Compound  Space group  Theory  Remark  Result
cubic LiMg26Se26I  F-43m, cubic  ML-HSEsol  -  predicted bandgap energy 3.38 eV
film of C(100) (Fd-3m) on BaAgP(0001) (P6_3/mmc)  -  ML-r²SCAN+rVV10  this method failed a lab check  interfacial work of separation 1.25 J m-2
KTaO3/SrZr0.5Ge0.5O3 on SrTiO3(001)  -  an ML model of a dielectric-dependent hybrid with spin–orbit coupling  this method failed a lab check  conduction band offset of SrZr0.5Ge0.5O3 with respect to KTaO3 2.79 eV
Hf3Rh5 on diamond(001)  -  ML-r²SCAN with HSE06 band edges  this method failed a lab check  Schottky barrier Φ_n 4.32 eV